According to ML-r²SCAN+rVV10, monoclinic AgSc₇LaLi₇Na₈Cl₄₀ (C2/c) has a conduction-band effective mass of 15 m₀.

According to ML-r²SCAN, Y4O3N2 (C2/m) has a conduction-band effective mass of 0.8 m₀.

According to ML-r²SCAN, monoclinic Sn₂Mg₂NaCs₃ (Pm) has a conduction-band effective mass of 0.4 m₀.

According to ML-r²SCAN, trigonal SnZn₃S₂Cl₆ (P3̄m1) has a conduction-band effective mass of 0.6 m₀.

According to ML-r²SCAN+rVV10, monoclinic C₁₇H₁₉NO₃ (P2₁) has a conduction-band effective mass of 8 m₀.

According to ML-r²SCAN, MgZnSe2 (I-42d) has a conduction-band effective mass of 0.18 m₀.

At the ML-r²SCAN+U level, VWO4 (Pna21) shows a conduction-band effective mass of 2.1 m₀.

According to ML-r²SCAN, ScRuNOF6 (Aea2) has a conduction-band effective mass of 16 m₀.

According to ML-r²SCAN, monoclinic CsCO₂N₅ (C2/c) has a conduction-band effective mass of 18 m₀.

According to ML-r²SCAN+rVV10, orthorhombic Rb₂GeBr₄ (Cmmm) has a conduction-band effective mass of 0.7 m₀.

At the ML-r²SCAN+rVV10 level, orthorhombic CdHgAsF (Pmma) shows a conduction-band effective mass of 0.19 m₀.

According to ML-r²SCAN+rVV10, triclinic C₉H₉N₃O₂S₂ (P1̄) has a conduction-band effective mass of 5 m₀.

According to ML-r²SCAN, orthorhombic InY₃Li₂Na₂S₈ (Imma) has a conduction-band effective mass of 0.5 m₀.

According to ML-r²SCAN+rVV10, monoclinic C₃H₅ClI₂O (P2₁/c) has a conduction-band effective mass of 2.2 m₀.

According to ML-r²SCAN+rVV10, monoclinic CdNa₂Ge₂Se₆ (Cc) has a conduction-band effective mass of 0.5 m₀.

According to ML-r²SCAN+U, rhombohedral Ni₂NaClO₆ (R3) has a conduction-band effective mass of 6 m₀.